Learned estimates of DFT results for known or invented materials (not calculations):

We ran ML-r2SCAN+rVV10 on RbY2InSe4 in P1 and found that its bulk modulus is 34.3 GPa.